# Approximate values from a learned model for real and hypothetical materials

Formula  Theory  Remark  Static dielectric constant ε$_0$
Ga$_{17.9}$Sn$_{13.2}$Mg$_{7.8}$O$_{61.1}$ glass  ML-DFT-r2SCAN  a learned potential made the glass  13
Ga$_{22.4}$Sn$_{10.2}$Al$_{5.3}$O$_{62}$ glass  ML-DFT-r2SCAN  a learned potential made the glass  12
Si$_{16.9}$Al$_{10.8}$Na$_{8.8}$B$_{3.6}$O$_{59.8}$ glass  ML-DFT-r2SCAN  a learned potential made the glass  5.5
Ta$_{17.1}$P$_{9.1}$Y$_{3.2}$O$_{70.5}$ glass  ML-DFT-r2SCAN  a learned potential made the glass  13
Al$_{33.4}$Hf$_{7.3}$O$_{48.6}$N$_{10.7}$ glass  ML-DFT-r2SCAN  a learned potential made the glass  11
Ta$_{20.1}$Pb$_{5.7}$Ge$_{3.8}$Ti$_{2.2}$O$_{68.1}$ glass  ML-DFT-r2SCAN  a learned potential made the glass  18
Hf$_{24.4}$Ga$_{5.8}$Ti$_{4.1}$O$_{65.7}$ glass  ML-DFT-r2SCAN  a learned potential made the glass  19
Al$_{25.1}$Ga$_{12.1}$Na$_{4.6}$O$_{58.2}$ glass  ML-DFT-r2SCAN  a learned potential made the glass  9
amorphous Fe62Ti38 oxide  ML-DFT-r2SCAN  a learned potential made the glass  22
lutetium-silver-selenium glass (55 at.% Lu, 20 at.% Ag and 25 at.% Se)  ML-DFT-r2SCAN  a learned potential made the glass  17
Zr$_{19.3}$Bi$_{8.3}$K$_{7.9}$Al$_{3.9}$O$_{60.7}$ glass  ML-DFT-r2SCAN  a learned potential made the glass  18
In$_{34.4}$Pb$_7$O$_{58.6}$ glass  ML-DFT-r2SCAN  a learned potential made the glass  17
Al$_{31.1}$Ta$_{7.3}$O$_{54.8}$N$_{6.8}$ glass  ML-DFT-r2SCAN  a learned potential made the glass  11
Al$_{38.9}$Hf$_{3.9}$O$_{39.5}$N$_{17.7}$ glass  ML-DFT-r2SCAN  a learned potential made the glass  10
Mg$_{17.4}$Hf$_{14.6}$La$_{8.5}$O$_{59.4}$ glass  ML-DFT-r2SCAN  a learned potential made the glass  18
gallium-arsenic-selenium glass (50 at.% Ga, 7 at.% As and 43 at.% Se)  ML-DFT-r2SCAN  a learned potential made the glass  14
La$_{30}$Lu$_{15.5}$O$_{27.3}$N$_{27.3}$ glass  ML-DFT-r2SCAN  a learned potential made the glass  25
B$_{22}$Al$_{15.3}$Nb$_2$O$_{60.8}$ glass  ML-DFT-r2SCAN  a learned potential made the glass  5.7
Ga$_3$Ge$_3$Se$_4$ glass  ML-DFT-r2SCAN  a learned potential made the glass  16
amorphous Hf88Sr12 oxynitride with 10% N  ML-DFT-r2SCAN  a learned potential made the glass  19
Ti$_{34.5}$Al$_{4.7}$O$_{30.4}$N$_{30.4}$ glass  ML-DFT-r2SCAN  a learned potential made the glass  33
SiB:H glass (23 at.% Si, 38 at.% B and 39 at.% H, mass density 2.530 g cm⁻³)  ML-DFT-r2SCAN  a learned potential made the glass  15
Ga$_{20.5}$La$_{7.3}$Ti$_{6.9}$Al$_{3.9}$O$_{61.4}$ glass  ML-DFT-r2SCAN  a learned potential made the glass  16
Al$_{27.6}$Ta$_{6.7}$La$_3$O$_{62.7}$ glass  ML-DFT-r2SCAN  a learned potential made the glass  12